compound  theory  specific mass [g/cm^3]
amorphous Al$_{2}$O$_{3}$-SiO$_{2}$-Y$_{2}$O$_{3}$ (molar ratio 29.1:50.7:20.1)  an ML model of a learned potential  3.36